Compound, Symmetry, Functional, Remark, Result
"GaN/Mg₀.₂₅Cd₀.₀₆₂₅Zn₀.₆₈₇₅O heterojunction, strained to Cd₀.₂₅Zn₀.₇₅O (0001)", -, ML-HSE06 + spin-orbit coupling, this method failed a lab check, valence band offset of GaN with respect to Mg₀.₂₅Cd₀.₀₆₂₅Zn₀.₆₈₇₅O 0.25 eV
Ba3InP3, Cmce, ML-r2SCAN+rVV10, -, hole mass 1.01 m_0